Machine-learning estimates, not calculations

1. PtGe (001) [Pnma]/SrMg₂Sb₂ (101̄1) [P3̄m1]: ML-predicted r²SCAN+rVV10 (remark: this method failed a lab check: work of separation) work of separation 1 J/m²
2. MnSb (101̄1) [P6₃/mmc]/BeTe (110) [F4̄3m]: ML-predicted r²SCAN+rVV10 (remark: this method failed a lab check: work of separation) work of separation 0.7 J/m²
3. Al₃Sc (111)/CrB-structured YSi (111) stack: ML-predicted r²SCAN+rVV10 (remark: this method has passed no lab check, and failed one on pairs that react) work of separation 2 J/m²
4. Ir₃Ge₇ (110) [Im3̄m]/BaGeF₆ (011̄2) [R3̄m]: ML-predicted r²SCAN+rVV10 (remark: this method failed a lab check: work of separation) work of separation 0.6 J/m²
5. ZrSi₂ (021) [Cmcm]/Ru (101̄0) [P6₃/mmc]: ML-predicted r²SCAN+rVV10 work of separation 4.6 J/m²
6. Mo₃Al₂C (100) [P4₁32]/RbCaF₃ (100) [Pm3̄m]: ML-predicted r²SCAN+rVV10 (remark: this method failed a lab check: work of separation) work of separation 1.1 J/m²
7. AgScO₂ (011̄2) [R3̄m]/KBr (110) [Fm3̄m]: ML-predicted r²SCAN+rVV10 work of separation 0.7 J/m²
8. P63/mmc Ti2AlN(0001) on P2/c InNbO4(010): ML-predicted r²SCAN+rVV10 (remark: this method failed a lab check: work of separation) work of separation 3.9 J/m²
9. PtTe₂ (0001) [P3̄m1]/ScSb (100) [Fm3̄m]: ML-predicted r²SCAN+rVV10 work of separation 0.5 J/m²
10. V₆Si₅ (110) [Ibam]/HfH₂ (101) [I4/mmm]: ML-predicted r²SCAN+rVV10 work of separation 2.9 J/m²
11. P6/mmm SrPd5(11-21) on Im-3m Na(110): ML-predicted r²SCAN+rVV10 work of separation 1.6 J/m²
12. Pm-3m YPd3(100) on F-43m ZnTe(100): ML-predicted r²SCAN+rVV10 (remark: this method failed a lab check: work of separation) work of separation 1.6 J/m²
13. Ti₆Ge₅ (010) [Ibam]/YIr₂ (100) [Fd3̄m]: ML-predicted r²SCAN+rVV10 work of separation 3.6 J/m²
14. ThN (100) [Fm3̄m]/CoSi₂ (110) [Fm3̄m]: ML-predicted r²SCAN+rVV10 work of separation 2.7 J/m²
15. RuP₂ (101) [Pnnm]/LaLuO₃ (100) [Pnma]: ML-predicted r²SCAN+rVV10 work of separation 1.3 J/m²
16. TaRu (110) [P4/mmm]/MgAu (110) [Pm3̄m]: ML-predicted r²SCAN+rVV10 work of separation 3.2 J/m²
17. Fm-3m Au(111) on Pm-3m Cu3Au(100): ML-predicted r²SCAN+rVV10 work of separation 3.3 J/m²
18. Fm-3m Ir(111) on Pm-3m Ca3SnO(110): ML-predicted r²SCAN+rVV10 (remark: this method failed a lab check: work of separation) work of separation 2.1 J/m²
19. WB (001) [I4₁/amd]/Ti₅Al₂C₃ (0001) [R3̄m]: ML-predicted r²SCAN+rVV10 work of separation 5.3 J/m²
20. MgSe (100) [Fm3̄m]/SrTiO₃ (110) [Pm3̄m]: ML-predicted r²SCAN+rVV10 work of separation 0.9 J/m²
21. Pm-3m VRh3(111) on P63/mmc C(0001): ML-predicted r²SCAN+rVV10 work of separation 0.7 J/m²
22. Sr(001) on Nb2C(01−12) (anti-CdI2 structure): ML-predicted r²SCAN+rVV10 (remark: this method has passed no lab check, and failed one on pairs that react) work of separation 1.5 J/m²
23. Na (110) [Im3̄m]/CoGe (001) [C2/m]: ML-predicted r²SCAN+rVV10 work of separation 1.4 J/m²
24. Mo₃Ge (100) [Pm3̄n]/Pt (110) [Fm3̄m]: ML-predicted r²SCAN+rVV10 work of separation 5.4 J/m²
25. Os (0001) [P6₃/mmc]/InBi (001) [P4/nmm]: ML-predicted r²SCAN+rVV10 work of separation 2.2 J/m²
26. TaIr₃ (100) [Pm3̄m]/Zr₅Te₄ (110) [I4/m]: ML-predicted r²SCAN+rVV10 work of separation 2.7 J/m²
27. CeO₂ (110) [Fm3̄m]/CuGaS₂ (110) [I4̄2d]: ML-predicted r²SCAN+rVV10 work of separation 1.3 J/m²
28. WC (101̄0) [P6̄m2]/BaMoO₃ (100) [Pm3̄m]: ML-predicted r²SCAN+rVV10 work of separation 3.2 J/m²
29. SrCuAs (101̄0) [P6₃/mmc]/TiO₂ (100) [P4₂/mnm]: ML-predicted r²SCAN+rVV10 work of separation 0.6 J/m²
30. Cu (001)/ζ-Fe2N-structured Mo₂C (101) stack: ML-predicted r²SCAN+rVV10 (remark: this method has passed no lab check, and failed one on pairs that react) work of separation 3.2 J/m²
31. Au (001)/O-ended delafossite-structured PdCoO₂ (0001) stack: ML-predicted r²SCAN+rVV10 (remark: this method has passed no lab check, and failed one on pairs that react) work of separation 2 J/m²
32. I41md TaP(101) on Fm-3m NdSb(100): ML-predicted r²SCAN+rVV10 work of separation 1.8 J/m²